Estimates from a network trained on simulations for real and hypothetical materials:

ML-r2SCAN run on SrGaIrO6 in P312 finished: lead of parallel spins over the best other order = -6 meV per magnetic atom
ML-r2SCAN+rVV10 run on TiHfSe4 in C2/m finished: resistivity times mean free path = 400 ×10⁻¹⁶ Ω m²